At the ML-r2SCAN level, ZrNbZn4 (F-43m, no. 216) shows a plasma frequency of 3.2 eV.
At the ML-r2SCAN level, Ba4Ga4Al (P4_2/n, no. 86) shows a plasma frequency of 1.8 eV.
According to ML-r2SCAN, La2PtIr2 (C2/m, no. 12) has a plasma frequency of 2.4 eV.
According to ML-r2SCAN, CaCoRuMg2 (P-6m2, no. 187) has a plasma frequency of 3.5 eV.